1. Cs2Ba3Mg3P3F11 (space group P-1): ML-r2SCAN electron polaron coupling constant α 5
2. ScF3 (space group Pnma): ML-r2SCAN electron polaron coupling constant α 12
3. BaSr2Ca3Se4S2 (space group R-3m): ML-r2SCAN+rVV10 and r2SCAN electron polaron coupling constant α 1.7
4. BaMgS2 (space group Pmmn): ML-r2SCAN+rVV10 and r2SCAN electron polaron coupling constant α 2.0
5. K2MgTe3Cl7 (space group Pbam): ML-r2SCAN electron polaron coupling constant α 4
6. Ca5Y2Ge5N10 (space group C2/c): ML-r2SCAN electron polaron coupling constant α 1.5
7. Sc(NH3)Br3 (space group R3m): ML-r2SCAN+rVV10 and r2SCAN electron polaron coupling constant α 6
8. Mg2Ga2PN5 (space group P2_1): ML-r2SCAN electron polaron coupling constant α 0.8
9. vacancy-ordered double perovskite Cs2TiCl6: ML-r2SCAN+rVV10 and r2SCAN electron polaron coupling constant α 7
10. CaBi2O4 (space group C2/m): ML-r2SCAN+rVV10 and r2SCAN electron polaron coupling constant α 1.9
11. SnGa2As2O7 (space group P-1): ML-r2SCAN electron polaron coupling constant α 3.5
12. KCd2Ga3SO10 (space group P2_12_12_1): ML-r2SCAN electron polaron coupling constant α 2.4
13. LaAsSe4 (space group P2_1/c): ML-r2SCAN electron polaron coupling constant α 1.4
14. Pb3GeO5 (space group P2_1): ML-r2SCAN electron polaron coupling constant α 2.4
15. CsNdO2 (space group P6_3/mmc): ML-r2SCAN electron polaron coupling constant α 2.5
16. K3Sc2US6 (space group C2/m): ML-r2SCAN+rVV10 and r2SCAN electron polaron coupling constant α 1.5
17. Na2P2O6 (space group P2_1/m): ML-r2SCAN electron polaron coupling constant α 3.0
18. Sr2MnP2O7 (space group P-1): ML-r2SCAN electron polaron coupling constant α 3.1
19. HfNiSn (space group F-43m): ML-r2SCAN electron polaron coupling constant α 0.21
20. KMg4SbTe3 (space group P-3m1): ML-r2SCAN+rVV10 and r2SCAN electron polaron coupling constant α 1.0
21. Sr12In7BN16 (space group Pnna): ML-r2SCAN electron polaron coupling constant α 1.0
22. BaAs2S4 (space group Cc): ML-r2SCAN+rVV10 and r2SCAN electron polaron coupling constant α 2.3
23. Mg5BeN4 (space group Pmmn): ML-r2SCAN electron polaron coupling constant α 0.9
24. Na2SeO3 (space group P21/c): ML-r2SCAN electron polaron coupling constant α 5
25. Ag2SiS3 (space group Cc): ML-r2SCAN electron polaron coupling constant α 0.6
26. Sr7Li8CaN8 (space group Pnma): ML-r2SCAN electron polaron coupling constant α 1.3
27. Ba4W3S7 (space group Fm-3m): ML-r2SCAN+rVV10 and r2SCAN electron polaron coupling constant α 1.4
28. Ca5Al2Ti2N8 (space group Pbcn): ML-r2SCAN electron polaron coupling constant α 2.1
29. Mg2VN3 (space group Cmc2_1): ML-r2SCAN electron polaron coupling constant α 1.3
30. CaSb2O4 (space group P4_2/mbc): ML-r2SCAN electron polaron coupling constant α 2.8
31. BaSrAg2Se2F2 (space group P4mm): ML-r2SCAN electron polaron coupling constant α 1.7
32. K7Nd4Si4Cl3O16 (space group P-1): ML-r2SCAN electron polaron coupling constant α 3.6